Surrogate-model predictions

With ML-HSE06, we obtain for In on Ga's site next to Se on N's site in wurtzite GaN a binding energy of the pair in charge state +1 of -0.19 eV. Calculations on a cobalt atom at an interstitial site beside silicon at a tin site in rutile SnO2 with ML-HSE06 yield a binding energy (attraction positive) for Si_Sn(0) + Co_i(+3) → Si_Sn–Co_i(+3) of 1.07 eV. Calculations on In on Al's site next to interstitial Mn in wurtzite AlN with ML-predicted HSE06 yield a binding energy in the neutral charge state of 0.15 eV. Calculations on a complex of an extra, interstitial N atom and a Na_i interstitial in monoclinic HfO2 with ML-HSE06 yield a complex binding energy with E_F at mid-gap of 0.59 eV. With ML-predicted HSE06, we obtain for the nearest-neighbour configuration of one Mg atom in place of a host Ti atom and Ag occupying one Ti site in rutile (TiO2) a binding energy with pair and constituents neutral of 0.57 eV. With surrogate HSE06, we obtain for a nearest-neighbor pair of a N atom occupying an O site and La substituting for Sn in litharge-type SnO a binding energy (positive if they attract) (Fermi level at the conduction band's bottom) of -0.09 eV. With ML-predicted HSE06, we obtain for a complex of F in place of one O atom and Y in place of one Zn atom in wurtzite ZnO (space group P63mc) a binding energy with the Fermi level at the conduction band's bottom of -0.54 eV. Calculations on a nearest-neighbor pair of substitutional Y on the W sublattice and a Ti_W substitution in 2H-WS2 with ML-predicted HSE06 yield a complex binding energy with E_F at the conduction band's bottom of -1.65 eV. Calculations on a complex of a Li interstitial and an O atom at an interstitial site in low quartz (SiO2) with surrogate HSE06 yield a neutral binding energy of 4.97 eV. With ML-HSE06, we obtain for a nearest-neighbor pair of Sc replacing an Al atom and a C_Al substitution in α-Al2O3 (space group R-3c) a binding energy with the Fermi level at mid-gap of 0.57 eV. With ML-estimated HSE06, we obtain for a nearest-neighbor pair of an extra, interstitial C atom and Al replacing a Ge atom in rutile GeO2 a binding energy (positive if they attract) (Fermi level at the conduction band's bottom) of 0.33 eV. Calculations on the Si_Ga-Cl_i pair in monoclinic Ga2O3 with surrogate HSE06 yield a binding energy (positive if they attract) (between neutral defects) of 1.04 eV. With estimated HSE06, we obtain for magnesium on the germanium site paired with tin at a silicon site in zinc-blende SiGe (an ordered alloy) a binding energy (positive if they attract) (between neutral defects) of 0.59 eV. With ML-estimated HSE06, we obtain for the Ca-on-La substitution and Ta occupying one La site on neighbouring sites in hexagonal La2O3 an energy gain upon Ca_La(-1) + Ta_La(0) → Ca_La–Ta_La(-1) of 0.2 eV. Calculations on the Ag_Si-Zr_Si pair in silicon with surrogate HSE06 yield a binding energy, neutral complex from neutral partners of 0.7 eV. With ML-HSE06, we obtain for a vacancy on the N sublattice paired with an interstitial Na atom at nearest-neighbour distance in zinc-blende BN an energy released by the reaction v_N(-1) + Na_i(+1) → v_N–Na_i(0) of 3.36 eV. With estimated HSE06, we obtain for the nearest-neighbour configuration of the P_O substitutional defect and the Be interstitial in monoclinic ZrO2 a pair binding energy (P_O(-1) + Be_i(0) → P_O–Be_i(-1)) of 0.55 eV. Calculations on La on Be's site next to interstitial Fe in wurtzite BeO with surrogate HSE06 yield a binding energy (positive if they attract) (La_Be(-1) + Fe_i(-1) → La_Be–Fe_i(-2)) of 1.82 eV. With ML-HSE06, we obtain for the first-neighbour pair formed by Cl occupying one O site and substitutional Be on the La site in rhombohedral LaAlO3 a complex binding energy, Be_La(-3) + Cl_O(+1) → Be_La–Cl_O(-2) of 1.56 eV. With surrogate HSE06 hybrid DFT, we obtain for a pair made of palladium substituting for carbon and vanadium substituting for silicon in 4H-SiC (space group P6₃mc) a binding energy (positive if they attract) (Pd_C(+1) + vanadium_Si(0) → Pd_C–vanadium_Si(+1)) of 1.69 eV. With ML-estimated HSE06, we obtain for an interstitial Cu atom in the first coordination shell of In substituting for Zn in zinc-blende ZnS a neutral complex dissociation energy of 1.26 eV. With estimated HSE06, we obtain for Li at a site normally held by Zr with a single N atom replacing O as its nearest neighbour in HfZrO4 (space group Pc) (an ordered alloy) a complex binding energy, Li_Zr(-3) + N_O(+3) → Li_Zr–N_O(0) of 2.98 eV. Calculations on a complex of substitutional S on the As sublattice and Ti substituting for Ga in cubic GaAs with ML-estimated HSE06 yield a binding energy at E_F = the conduction band's bottom of 0.3 eV. Calculations on substitutional Ge on the Si sublattice paired with a vacancy on the O site in sinoite (Si2N2O) with surrogate HSE06 yield a pair binding energy (Ge_Si(-2) + v_O(0) → Ge_Si–v_O(-2)) of 1.83 eV.